Machine-learning estimates, not calculations

* Fm-3m Rh(100) on a P4mm PbTiO3(100) substrate: ML-r²SCAN+rVV10 (remark: this method failed a lab check: work of separation) interfacial work of separation 1.82 J m⁻²
* Pnma Ni2Ge(101) on Im-3m V(111): ML-r²SCAN+rVV10 interfacial work of separation 4.83 J m⁻²